Surrogate-model predictions

ML-estimated r2SCAN+rVV10 predicts that a film of tetragonal TaRu(101) on L12 ScRh3(110) has a work of separation per unit area of 5.04 J m⁻². ML-estimated r2SCAN+rVV10 predicts that Fd-3m C(111) on P6/mmm Li3N(11-20) has a work of separation per unit area of 2.68 J m⁻². ML-estimated r2SCAN+rVV10 predicts that P4/nmm NdSF(001) on Pnma CaZrO3(010) has a work of separation per unit area of 1.33 J m⁻². ML-estimated r2SCAN+rVV10 gives a film of tetragonal HfH2(112) on orthorhombic BiInO3(010) (remark: this method failed a lab check: work of separation) a work of separation per unit area of 2.57 J m⁻². ML-estimated r2SCAN+rVV10 gives Co(0001) deposited on MoSi2(101) (remark: this method has passed no lab check, and failed one on pairs that react) an interface separation energy of 4.17 J m⁻². ML-estimated r2SCAN+rVV10 predicts that V(110) deposited on ZnO(11−20) (remark: this method failed a lab check: a work of adhesion's change between two substrates) has an interface separation energy of 3.2 J m⁻². ML-estimated r2SCAN+rVV10 gives a film of face-centered cubic Au(111) on tetragonal Cr5B3(112) a work of separation per unit area of 3.33 J m⁻². ML-estimated r2SCAN+rVV10 gives a film of β-Co(110) on hexagonal CdSe(10-10) (remark: this method failed a lab check: work of separation) a work of separation per unit area of 1.68 J m⁻². ML-estimated r2SCAN+rVV10 predicts that I4/mcm Hf2Ge(112) on Pm-3m LuMg(110) has a work of separation per unit area of 2.76 J m⁻². ML-estimated r2SCAN+rVV10 predicts that a film of CrSi2-type NbGe2(10-10) on tetragonal Pt2Si(101) has a work of separation per unit area of 2.77 J m⁻². ML-estimated r2SCAN+rVV10 gives Fm-3m Co(100) on F-43m HfPdSn(100) (remark: this method failed a lab check: work of separation) a work of separation per unit area of 3.41 J m⁻². ML-estimated r2SCAN+rVV10 gives a film of cubic LaRu2(100) on cubic ZnSe(100) (remark: this method failed a lab check: work of separation) a work of separation per unit area of 2.29 J m⁻². ML-estimated r2SCAN+rVV10 gives a film of hexagonal MgB2(10-11) on bct In(101) a work of separation per unit area of 1.4 J m⁻². ML-estimated r2SCAN+rVV10 gives a film of tetragonal Pd4Se(001) on cubic HfW2(110) a work of separation per unit area of 5.5 J m⁻². ML-estimated r2SCAN+rVV10 predicts that Fm-3m ZrO2(111) on Fm-3m ThO2(111) has a work of separation per unit area of 1.06 J m⁻². ML-estimated r2SCAN+rVV10 predicts that P-6m2 NbN(10-12) on P-6m2 InSe(0001) (remark: this method failed a lab check: work of separation) has a work of separation per unit area of 2.03 J m⁻².